At the ML-r2SCAN+rVV10 level, the NiBr2 bilayer (remark: this method failed a lab check) shows a work of adhesion (Wad) of 0.22 J/m^2.

According to ML-r2SCAN meta-GGA, Sc dissolved in Al at 550 K has a free energy of solute segregation to grain boundaries of -0.4 eV.

At the ML-r2SCAN+U level, a Be3(AsO4)2(130) slab in Cmce, orthorhombic shows an ionization potential (IP) of 8.0 eV.

According to ML-r2SCAN with HSE06 band edges, C on Si's site in ZnSi11As2P2 in C2/m (remark: further charges may be stable) has an acceptor ionization energy (0/1−) of 0.9 eV.